Estimates, from a fitted model

# ML-estimated temperature of fusion [K]; ML-estimated Debye temperature [kelvin]; ML-estimated enthalpy of formation ΔH_f [eV per atom]; ML-estimated highest phonon frequency [cm⁻¹]
P4/nmm NiBrF: 1100 240 -1.4 430
Nd₂B₅F₂₁: 580 320 -3.5 1100
YI₄: 910 110 -1.3 190
Sc₀.₄₃Zr₀.₃F₃.₅₇: 690 350 -3.3 720
P63/mcm Er5Al4: 1400 260 -0.45 300
AgSn: 630 190 -0.01 160
HReS₄: 720 190 -0.29 1400
Pm-3m HfFe: 2100 370 -0.29 200